Surrogate-model predictions

Co (10-11) (P63/mmc)/ZnF2 (110) (P42/mnm) stack by ML-estimated r²SCAN+rVV10 (remark: this method failed a lab check: work of separation) -> work of interfacial separation 0.83 J/m2
P6/mmm SrAg5(0001) on Pnnm Ti2Se(010) by ML-estimated r²SCAN+rVV10 -> work of interfacial separation 1.95 J/m2
W2B (001) (I4/mcm)/Hf5Ge3 (10-10) (P63/mcm) stack by ML-estimated r²SCAN+rVV10 -> work of interfacial separation 4.94 J/m2
R-3c Al2O3(0001) on P212121 ZnO2H2(010) by ML-estimated r²SCAN+rVV10 -> work of interfacial separation 1.93 J/m2
Au (110) (Fm-3m)/BaNiF6 (11-20) (R-3m) stack by ML-estimated r²SCAN+rVV10 (remark: this method failed a lab check: work of separation) -> work of interfacial separation 0.92 J/m2
Sc (0001) on a FeSi-type CoSi (001) substrate by ML-estimated r²SCAN+rVV10 (remark: this method has passed no lab check, and failed one on pairs that react) -> work of separation (WoS) 3.93 J/m2
ZrTe (11-20) (P-6m2)/Rh (111) (Fm-3m) stack by ML-estimated r²SCAN+rVV10 -> work of interfacial separation 2.99 J/m2
HoS (100) (Fm-3m)/BaCu4S3 (010) (Cmcm) stack by ML-estimated r²SCAN+rVV10 (remark: this method failed a lab check: work of separation) -> work of interfacial separation 0.91 J/m2
P-6m2 WC(11-20) on R-3m RbLaSe2(0001) by ML-estimated r²SCAN+rVV10 (remark: this method failed a lab check: work of separation) -> work of interfacial separation 0.32 J/m2
I4/mmm In(101) on Cmcm CaTi2O4(001) by ML-estimated r²SCAN+rVV10 -> work of interfacial separation 1.23 J/m2
FeNi (100) (P4/mmm)/YSi (001) (Cmcm) stack by ML-estimated r²SCAN+rVV10 -> work of interfacial separation 2.84 J/m2
P6222 NbGe2(10-10) on C2/m BaBiO3(010) by ML-estimated r²SCAN+rVV10 (remark: this method failed a lab check: work of separation) -> work of interfacial separation 2.81 J/m2
Ca3Ti2O7 (100) (Cmc21)/C (100) (Fd-3m) stack by ML-estimated r²SCAN+rVV10 -> work of interfacial separation 1.97 J/m2
SrHg (111) (Pm-3m)/CoSi2 (111) (Fm-3m) stack by ML-estimated r²SCAN+rVV10 -> work of interfacial separation 1.76 J/m2
Ta2GaC (0001) (P63/mmc)/YAg (111) (Pm-3m) stack by ML-estimated r²SCAN+rVV10 -> work of interfacial separation 3.42 J/m2
Ni (111) (Fm-3m)/GaP (110) (F-43m) stack by ML-estimated r²SCAN+rVV10 (remark: this method failed a lab check: work of separation) -> work of interfacial separation 2.55 J/m2
LaPd3 (100) (Pm-3m)/LiBr (100) (Fm-3m) stack by ML-estimated r²SCAN+rVV10 (remark: this method failed a lab check: work of separation) -> work of interfacial separation 0.58 J/m2
Ca (111) on a TaN (110) (rock salt type) substrate by ML-estimated r²SCAN+rVV10 (remark: this method has passed no lab check, and failed one on pairs that react) -> work of separation (WoS) 3.06 J/m2
Dy (10-10) (P63/mmc)/LaZn (110) (Pm-3m) stack by ML-estimated r²SCAN+rVV10 -> work of interfacial separation 1.91 J/m2
Mo2B (001) (I4/mcm)/YGe (111) (Cmcm) stack by ML-estimated r²SCAN+rVV10 -> work of interfacial separation 3.47 J/m2
Mg2Ge (111) (Fm-3m)/Ge (110) (Fd-3m) stack by ML-estimated r²SCAN+rVV10 -> work of interfacial separation 1.02 J/m2
Pm-3m SmRh(110) on R-3m KDyS2(10-14) by ML-estimated r²SCAN+rVV10 (remark: this method failed a lab check: work of separation) -> work of interfacial separation 1.22 J/m2
P4/nmm SrHCl(001) on P21 Te2O5(001) by ML-estimated r²SCAN+rVV10 -> work of interfacial separation 0.35 J/m2
P6/mmm HfB2(0001) on Fm-3m Rh2P(111) by ML-estimated r²SCAN+rVV10 -> work of interfacial separation 4.24 J/m2
SrRuO3 (010) (Pnma)/SnF4 (001) (I4/mmm) stack by ML-estimated r²SCAN+rVV10 (remark: this method failed a lab check: work of separation) -> work of interfacial separation 1.25 J/m2
Pt3Ge (112) (I4/mcm)/Zr3Si (110) (P42/n) stack by ML-estimated r²SCAN+rVV10 -> work of interfacial separation 5.14 J/m2
R-3m Bi4Se3(0001) on Pmn21 TaIrTe4(001) by ML-estimated r²SCAN+rVV10 -> work of interfacial separation 0.33 J/m2
ScSb (100) (Fm-3m)/AlO2H (100) (Pnma) stack by ML-estimated r²SCAN+rVV10 (remark: this method failed a lab check: work of separation) -> work of interfacial separation 0.31 J/m2
FeNi (001) (P4/mmm)/CdS (110) (F-43m) stack by ML-estimated r²SCAN+rVV10 (remark: this method failed a lab check: work of separation) -> work of interfacial separation 1.79 J/m2
SnS2 (0001) (P-3m1)/CaTiO3 (010) (Pnma) stack by ML-estimated r²SCAN+rVV10 -> work of interfacial separation 0.47 J/m2
HfN (100) (Fm-3m)/SrSnO3 (001) (Pnma) stack by ML-estimated r²SCAN+rVV10 (remark: this method failed a lab check: work of separation) -> work of interfacial separation 3.27 J/m2
Ni3Sn4 (001) (C2/m)/NaI (100) (Fm-3m) stack by ML-estimated r²SCAN+rVV10 (remark: this method failed a lab check: work of separation) -> work of interfacial separation 0.34 J/m2